ML estimates:

trigonal SrMg2N2 [P-3m1], point defect V_N by ML-r2SCAN with HSE06 band edges (remark: further charges may be stable) -> (+/0) level relative to the valence band maximum 2.93 eV
monoclinic Cu2HgGeSeS3 [Cm], point defect Eu_Hg by ML-DFT-HSE06 (remark: further charges may be stable) -> (+/0) level relative to the valence band maximum 0.32 eV
rhombohedral Zn3ScN3 [R-3], point defect V_N by ML-DFT-HSE06 (remark: further charges may be stable) -> (+/0) level relative to the valence band maximum 1.94 eV
tetragonal CdAl2Te4 [I-4], point defect Si_Al by ML-DFT-HSE06 (remark: further charges may be stable) -> (+/0) level relative to the valence band maximum 1.85 eV
orthorhombic Mg3GeO [Pnma], point defect Al_Mg by ML-DFT-HSE06 (remark: further charges may be stable) -> (+/0) level relative to the valence band maximum 0.68 eV
PbS [Fm-3m], F on S's site by ML-DFT-HSE06 (remark: further charges may be stable) -> (+/0) level relative to the valence band maximum 0.76 eV
cubic ordered Mg0.25Cd0.75Te [P-43m], point defect La_Mg by ML-r2SCAN+rVV10 with HSE06 band edges (remark: further charges may be stable) -> (+/0) level relative to the valence band maximum 1.97 eV
Ti2GeO6 [Pbcn], Ga on Ti's site by ML-DFT-HSE06 (remark: further charges may be stable) -> (+/0) level relative to the valence band maximum 0.38 eV
monoclinic ordered MgSiAs0.5P1.5 [C2], point defect Li_Mg by ML-DFT-HSE06 (remark: further charges may be stable) -> (+/0) level relative to the valence band maximum 0.06 eV
pyrite-type magnesium peroxide, point defect Br_O by ML-r2SCAN with HSE06 band edges (remark: further charges may be stable) -> (+/0) level relative to the valence band maximum 2.31 eV
WMoSe2S2 [P-6m2], F on S's site by ML-r2SCAN+rVV10 with HSE06 band edges (remark: further charges may be stable) -> (+/0) level relative to the valence band maximum 0.50 eV
tetragonal Al2CTe [P4_12_12], point defect N_C by ML-r2SCAN with HSE06 band edges (remark: further charges may be stable) -> (+/0) level relative to the valence band maximum 1.66 eV
triclinic Hf2ON2 [P1], point defect Nb_Hf by ML-DFT-HSE06 (remark: further charges may be stable) -> (+/0) level relative to the valence band maximum 2.66 eV
hexagonal yttrium trifluoride [P6_3/m], point defect H_i by ML-DFT-HSE06 (remark: further charges may be stable) -> (+/0) level relative to the valence band maximum 6.85 eV
monoclinic C4H7BrINS2 [Cc], point defect V_N by ML-r2SCAN+rVV10 with HSE06 band edges (remark: further charges may be stable) -> (+/0) level relative to the valence band maximum 0.69 eV
orthorhombic strontium yttrium oxide [Cmcm], point defect Zr_Y by ML-DD-RSH-CAM (remark: further charges may be stable) -> (+/0) level relative to the valence band maximum 5.65 eV
trigonal CaTiTeO6 [P312], point defect Fe_Ti by ML-DD-RSH-CAM (remark: further charges may be stable) -> (+/0) level relative to the valence band maximum 1.25 eV
trigonal BiGaTeO6 [P312], point defect N_Bi by ML-r2SCAN with HSE06 band edges (remark: further charges may be stable) -> (+/0) level relative to the valence band maximum 0.71 eV
tetragonal TlGa19As20 [I-4], point defect V_Tl by ML-r2SCAN+rVV10 with HSE06 band edges (remark: further charges may be stable) -> (+/0) level relative to the valence band maximum 0.20 eV
triclinic ordered BaHf0.5Zr0.5H2Cl8 [P-1], point defect Se_H by ML-r2SCAN+rVV10 with HSE06 band edges (remark: further charges may be stable) -> (+/0) level relative to the valence band maximum 2.39 eV
orthorhombic CaTi2O5 [Pbam], point defect H_i by ML-DFT-HSE06 (remark: further charges may be stable) -> (+/0) level relative to the valence band maximum 3.75 eV
Y4Ge3O12 [I-43d], Pb on Y's site by ML-DD-RSH-CAM (remark: further charges may be stable) -> (+/0) level relative to the valence band maximum 2.46 eV
rhombohedral barium hexafluorotitanate [R-3m], point defect V_F by ML-r2SCAN with HSE06 band edges (remark: further charges may be stable) -> (+/0) level relative to the valence band maximum 5.29 eV
Te2Se [P63mc], As on Se's site by ML-r2SCAN+rVV10 with HSE06 band edges (remark: further charges may be stable) -> (+/0) level relative to the valence band maximum 0.31 eV